A fitted model's guesses for known or invented materials (not simulated directly).

[ML-r²SCAN+U] Sr3Fe2HfS8 [Pmc21]: hole mass = 2.04 m_e
[ML-DFT (r2SCAN)] Ho2Ge2O7 pyrochlore: hole mass = 2.36 m_e
[ML-r²SCAN+rVV10] RbAg2AsS4 [I222]: hole mass = 0.58 m_e
[ML-r²SCAN+rVV10] YGa(BO3)2 [C2]: hole mass = 2.90 m_e
[ML-DFT (r2SCAN)] Ag2Si2O7 [#12]: hole mass = 2.56 m_e
[ML-r²SCAN+rVV10] P9H7BrCl3O3 [#4]: hole mass = 4.9 m_e
[ML-r²SCAN+rVV10] Sr2SnSeS3 [#40]: hole mass = 1.63 m_e
[ML-r²SCAN+rVV10] KNaBi2Te4 [R-3m]: hole mass = 0.99 m_e
[ML-DFT (r2SCAN)] MnReO4Cl [#31]: hole mass = 13.4 m_e
[ML-DFT (r2SCAN)] PbDyCuSe3 [Pnma]: hole mass = 1.07 m_e
[ML-r²SCAN+U] Rb2VSe(As2Se7) [#1]: hole mass = 4.0 m_e
[ML-r²SCAN+rVV10] TlCdCl2F [#11]: hole mass = 1.93 m_e
[ML-r²SCAN+rVV10] NaLiP2H2Se6 [#1]: hole mass = 1.96 m_e
[ML-r²SCAN+rVV10] CsScSnCl6 [#150]: hole mass = 13.0 m_e
[ML-r²SCAN+U] Ba2Hg(SbO4)2 [#150]: hole mass = 4.2 m_e
[ML-r²SCAN+rVV10] BaBiAlS4 [#11]: hole mass = 1.25 m_e
[ML-DFT (r2SCAN)] ScSb(BO3)2 [#148]: hole mass = 2.26 m_e
[ML-r²SCAN+rVV10, without spin-orbit coupling, averaged at 300 K, over all directions] C8H14N4O [#2]: mean hole mass = 7.9 mₑ
[ML-r²SCAN+rVV10] Cr2BiTeSe2Br3 [#13]: hole mass = 1.19 m_e
[ML-r²SCAN+U] Sr2Cr6CuNi3O24 [#2]: hole mass = 13.5 m_e
[ML-r²SCAN+rVV10] C22H28Cd2Cl2Pa4O6 [P-1]: hole mass = 10.5 m_e
[ML-DFT (r2SCAN)] Ca6Tl4V6O27 [Fddd]: hole mass = 6.3 m_e
[ML-r²SCAN+rVV10] H35C38N2O4F [#2]: hole mass = 14.9 m_e
[ML-r²SCAN+U] Ba4GeP5W3O26 [#149]: hole mass = 13.0 m_e
[ML-r²SCAN+U] Ag12Mo4O17 [#10]: hole mass = 2.57 m_e
[ML-r²SCAN+rVV10] Sb4SiS8 [#216]: hole mass = 1.03 m_e
[ML-DFT (r2SCAN)] SrTiGeO5 [#15]: hole mass = 2.97 m_e
[ML-DFT (r2SCAN)] CeBe3GaBr3F4 [#6]: hole mass = 2.21 m_e
[ML-r²SCAN+rVV10] Dy3H12CBrN2 [#8]: hole mass = 1.54 m_e
[ML-DFT (r2SCAN)] Ra2Pa2O7 [#227]: hole mass = 1.64 m_e
[ML-DFT (r2SCAN)] CuRhGeS4 [#74]: hole mass = 1.06 m_e
[ML-DFT (r2SCAN)] BaB12H12 [#159]: hole mass = 9.7 m_e